# Properties predicted by machine learning for possibly hypothetical materials (not calculations)

We ran ML-r²SCAN on Fe0.55Zr0.18Li0.07P0.2 glass (remark: a learned potential made the glass) and found that its dens. is 6.43 g cm⁻³.
When silicon magnesium oxynitride glass (Mg/(Si+Mg) = 0.47, N/(N+O) = 0.15) is calculated with ML-r2SCAN+rVV10 (remark: a learned potential made the glass), the dens. is 2.81 g cm⁻³.
When amorphous Sn50Zn44In6 oxide is calculated with ML-r2SCAN+rVV10 (remark: a learned potential made the glass), the dens. is 6.32 g cm⁻³.
When Ni0.72W0.28 glass is calculated with ML-r²SCAN (remark: a learned potential made the glass), the dens. is 13.00 g cm⁻³.